Surrogate-model predictions (not simulated directly).

With ML-r2SCAN, we obtain for Al2 Cr1 Fe1 Pd2 (space group P2/c) a shear elastic modulus of 58 GPa. Calculations on monolayer BiOBr on Ca2N with ML-r2SCAN+rVV10 with HSE06 band edges (remark: this method failed a lab check) yield an E_c − E_F at the interface of -0.67 eV. Calculations on tungsten dissolved at low concentration in fcc Ag with ML-r2SCAN yield a solution energy relative to the elemental solute of 3.40 eV. With ML-r2SCAN+rVV10 with HSE06 band edges, we obtain for cubic cesium hexachloroplatinate (111)/rhombohedral Ge4As2Te7 (0001) a valence band discontinuity ΔE_v (positive if higher in the film) of -2.76 eV. With ML-HSE06, we obtain for F on the O site in Al6 As4 O15 (space group P-1) (remark: further charges may be stable) a (+/0) defect level above the top of the valence band of 3.07 eV. Calculations on the Ni–Fe exchange defect in Fe6 La4 Ni3 O20 (space group Fm-3m) (charge: 0) with ML-r2SCAN+U yield an E_f (close antisite pair) of 0.32 eV. With ML-HSE06 + spin-orbit coupling, we obtain for an In0.3125Ga0.6875As0.5625Sb0.4375/InxAl1−xP (x = 0.75) heterostructure (substrate: GaAs(001)) (remark: this method failed a lab check) a conduction band discontinuity ΔE_c (positive if higher in the second layer) of 0.27 eV. With ML-RPBE, we obtain for a B2 Co5 Ga1 Nb2(0 0 1) slab (space group P4/mbm) a N adsorption energy (RPBE) of -1.56 eV. Calculations on Ca1 Cl3 Fe2 Gd1 O14 Ra2 (space group P-1) with ML-HSE06 yield a high-frequency dielectric constant ε_∞ of 3.34. Calculations on YAu on gallium antimonide (001) with ML-r2SCAN with HSE06 band edges (remark: this method failed a lab check) yield an E_c − E_F at the interface of 0.10 eV. With ML-r2SCAN, we obtain for amorphous SrW alloy (atomic ratio Sr:W = 66:34, 1.948 g/cm3) (remark: a learned potential made the glass) an ε(0) of 13.4. Calculations on the (11-20) surface of Y3Pt5Bi5 (space group R3m) with an ML model of the study of adsorption in HSE06 (starting from r2SCAN+rVV10's structures) yield a ΔE_ads(COOH) at the HSE06 level of -1.45 eV.